Compound, Space group, Functional, Maximum plasma energy ħω_p [eV]
La6SbS5, C2/m, ML-r2SCAN meta-GGA, 3.88